Machine-learning estimates, not calculations

monoclinic HfO2, Ti(Hf)-Cu(i) pair / ML-estimated HSE06 (remark: shallow levels aren't counted) / (-3/-2) defect level above the top of the valence band: 5.66 eV